Estimates from a network trained on simulations.

Formula; Space group; System; Method; Direction-averaged phonon thermal conductivity of the isotopically pure crystal at 300 K from the Boltzmann transport equation with r2SCAN [W/mK]
ordered CsAl₀.₅Ga₀.₅Te₂; #15; temperature: 300; ML-r2SCAN+rVV10; 0.32